ML-r²SCAN predicts that Cs$_{13}$Hf$_2$Cu$_3$O$_{12}$ (space group Pnma) (remark: without LO-TO splitting) has a highest phonon wavenumber at q = 0 (without LO–TO splitting) of 764 cm^-1.

ML-r²SCAN predicts that Mg$_2$Sc$_4$In$_3$SnPt$_5$ (space group Pc) has a plasma energy of 2.9 eV.

ML-r²SCAN with HSE06 band edges gives $\mathrm{O_{i}}$ in gadolinium aluminate (space group P-3m1) (in the growth that favours it most) (remark: further charges may be stable) a defect formation energy at mid-gap of 3.0 eV.

ML-r²SCAN+rVV10 gives ZrBGeO$_x$N$_y$ glass (Zr:B:Ge = 58:24:18, O:N = 68:32) (remark: a learned potential made the glass) a ρ of 4.8 g cm⁻³.

ML-r²SCAN with HSE06's shift gives Si$_{0.42}$Al$_{0.34}$Hf$_{0.24}$O$_{1.83}$ glass (remark: a learned potential made the glass; this method failed a lab check) a predicted Tauc optical gap of 6.1 eV.

ML-r²SCAN gives BaNiRhSb$_2$ (space group I-4m2) a plasma energy of 4.0 eV.

ML-r²SCAN+rVV10 predicts that lanthanum hexaboride (111) [Pm-3m]/Ta$_2$GaC(0001) [P6$_3$/mmc] (remark: this method failed a lab check) has an interfacial work of separation of 3.6 J m-2.

ML-HSE06 + spin-orbit coupling gives In$_{0.6875}$Al$_{0.3125}$As$_{0.125}$Sb$_{0.875}$/In$_{0.6875}$Al$_{0.125}$Ga$_{0.1875}$Sb on a (001) Al$_{0.375}$Ga$_{0.625}$Sb substrate (remark: this method failed a lab check) a valence-band edge of In$_{0.6875}$Al$_{0.3125}$As$_{0.125}$Sb$_{0.875}$ above that of In$_{0.6875}$Al$_{0.125}$Ga$_{0.1875}$Sb of -0.2 eV.

ML-r²SCANh predicts that Mg$_2$SnSiN$_4$ (space group Pmn2$_1$) has a static dielectric constant κ of 9.

ML-r²SCAN+rVV10 with HSE06 band edges gives ML hafnium diselenide/hafnium ditelluride (remark: this method failed a lab check) an electron injection barrier of 0.3 eV.

ML-r²SCAN gives a dilute Pt impurity in strontium (space group Fm-3m) an E$_{sol}$ relative to the pure solute element of -1.1 eV.

ML-r²SCAN+rVV10 predicts that amorphous Zr78Te15Ga7 oxide (remark: a learned potential made the glass) has a modulus of elasticity in tension of 115 GPa.

ML-r²SCAN gives the (20-1) facet of Mg$_3$TiO$_5$ (space group C2) a surface energy σ of 1.2 J m-2.

ML-r²SCAN+rVV10 with HSE06 band edges predicts that Pm-3m FeCo(110) on I-42m Ag2BaGeS4(001) (remark: this method failed a lab check) has an electron injection barrier of 0.9 eV.

ML-r²SCAN+rVV10 predicts that copper germanium sulfide (010) [Cc]/yttrium sesquicarbide (100) [I-43d] (remark: this method failed a lab check) has an interfacial work of separation of 1.9 J m-2.

ML-r²SCAN+rVV10 gives KY$_2$AgTe$_4$ (space group P2$_1$) a predicted energy band gap of 1.1 eV.

ML-r²SCAN predicts that YAg on SiGe(110) has an interface energy E$_{int}$ of -0.7 J m-2.

ML-r²SCAN predicts that the (100) facet of Gd$_3$CuO$_6$ (space group Cmc2$_1$) has a surface energy σ of 1.1 J m-2.

ML-r²SCAN+rVV10 predicts that PtCoO$_2$(01-12) [R-3m]/sodium bromide (100) [Fm-3m] (remark: this method failed a lab check) has an interfacial work of separation of 0.5 J m-2.

ML-HSE gives Ag$_3$GeS$_4$ (space group Pmn2$_1$) a predicted energy band gap of 0.0 eV.

ML-r²SCAN predicts that Mg6CdMnFe8Al8O32 (space group P1) has a shear modulus G of 93 GPa.

ML-r²SCAN predicts that Ba$_2$MnIrRu$_2$O$_{12}$ (space group Pc) has a hole mass of 8 m_e.

ML-r²SCAN gives InGaSe$_3$S$_2$ (space group Cc) a hole mass of 1.7 m_e.

ML-r²SCAN+rVV10 predicts that tantalum nitride (10-10) [P-62m]/tin disulfide (0001) [P-3m1] (remark: this method failed a lab check) has an interfacial work of separation of 2.5 J m-2.

ML-HSE predicts that SrY$_2$Si$_3$O$_{10}$ (space group P2$_1$/m) has an ε$_{inf}$ of 2.9.

ML-r²SCAN+rVV10 gives BaPtNa (space group Imm2) a shear modulus G of 15 GPa.

ML-r²SCAN+U and HSE06 gives ZnTiSiO$_4$ (space group C2/c) an ε$_{inf}$ of 3.9.

ML-r²SCAN gives the (01-12) facet of Ru$_2$Pt$_3$ (space group P-3m1) a workfunction of 5.3 eV.

ML-r²SCAN gives AlCr5NiMo5 (space group Pm) a plasma energy of 2.6 eV.

ML-HSE06 + spin-orbit coupling gives Si0.875Ge0.125/Ge on Si0.5Ge0.5(001) (remark: this method failed a lab check) a valence-band edge of Si$_{0.875}$Ge$_{0.125}$ above that of Ge of -0.7 eV.

ML-r²SCANh predicts that LiAgFe$_2$S$_4$ (space group Pc) has an ε$_{inf}$ of 6.9.

ML-r²SCAN+rVV10 with HSE06 band edges gives ML germanium selenide/copper(110) (remark: this method failed a lab check) an electron injection barrier of 0.9 eV.